## orthorhombic RbZnLuSe3 (Cmcm)
ML-r²SCAN+rVV10 results
electron density of states mass: 0.83 m_e

## amorphous Ti41Ta25Y23Sc11 oxide
ML-r²SCAN+rVV10 results
remark: a learned potential made the glass
mean coordination of the cations: 6.06

## tetragonal Na4ZnIn (P4/mmm)
ML-r²SCAN+rVV10 results
reflectance (633 nm): 77.0 %

## monoclinic RbV3O8 (P21/m)
ML-r2SCAN meta-GGA results
predicted least direct gap slope with log volume: -0.29 eV

## monoclinic Ba2YbVO6 (Pm)
ML-r2SCAN meta-GGA results
electron density of states mass: 12.9 m_e

## orthorhombic ScNbGa2 (Amm2)
ML-r2SCAN meta-GGA results
lowest plasma frequency: 2.37 eV

## MnFe2Bi2Pt2 (P4/mmm)
ML-r2SCAN meta-GGA results
resistivity times mean free path along worst axis: 24.5 ×10⁻¹⁶ Ω m²

## BaCu2SnS4 (P3121), Sb on Sn's site, in the growth that favours it most
ML-r²SCAN with HSE06 band edges results
remark: further charges may be stable
formation energy with Fermi level at valence band top (charge 0): 0.83 eV